Estimated by a model fitted to DFT

{"formula": "4H-CSi", "sg": "P6_3mc", "case": "defect pair of interstitial vanadium and vanadium substituting for Si", "xc": "surrogate HSE06 hybrid DFT", "remark": "shallow levels aren't counted", "(0/-1) defect level above the top of the valence band [eV]": 2.69}
{"formula": "hexagonal La2O3", "case": "F-C pair (F_i–C_La)", "xc": "ML-HSE06 hybrid DFT", "remark": "shallow levels aren't counted", "(+1/0) defect level above the top of the valence band [eV]": 0.91}
{"formula": "beta-N4Si3", "sg": "P6_3/m", "case": "Be-Al pair (Be_i–Al_Si)", "xc": "surrogate HSE06 hybrid DFT", "remark": "shallow levels aren't counted", "(+1/-1) defect level above the top of the valence band [eV]": 4.09}
{"formula": "wurtzite AlN", "sg": "P6_3mc", "case": "Zr-Si pair (Zr_Al–Si_N)", "xc": "ML-estimated HSE06 hybrid DFT", "remark": "shallow levels aren't counted", "(+3/+2) defect level above the top of the valence band [eV]": 0.82}
{"formula": "monoclinic HfO2", "case": "Se-La pair (Se_O–La_Hf)", "xc": "ML-estimated HSE06 hybrid DFT", "remark": "shallow levels aren't counted", "(+1/-1) defect level above the top of the valence band [eV]": 2.15}
{"formula": "wurtzite GaN", "sg": "P63mc", "case": "interstitial Be next to interstitial Cl", "xc": "ML-HSE06 hybrid DFT", "remark": "shallow levels aren't counted", "(+2/+1) defect level above the top of the valence band [eV]": 1.53}
{"formula": "alpha-quartz GeO2", "sg": "P3_121", "case": "Si-Ba pair (Si_Ge–Ba_Ge)", "xc": "ML-estimated HSE06 hybrid DFT", "remark": "shallow levels aren't counted", "(-1/-2) defect level above the top of the valence band [eV]": 2.87}
{"formula": "cubic AlAs", "case": "Fe-Cl pair (Fe_Al–Cl_As)", "xc": "ML-predicted HSE06 hybrid DFT", "remark": "shallow levels aren't counted", "(+1/0) defect level above the top of the valence band [eV]": 1.72}
{"formula": "alpha-quartz O2Si", "case": "S-Ag pair (S_O–Ag_Si)", "xc": "ML-HSE06 hybrid DFT", "remark": "shallow levels aren't counted", "(+2/+1) defect level above the top of the valence band [eV]": 1.71}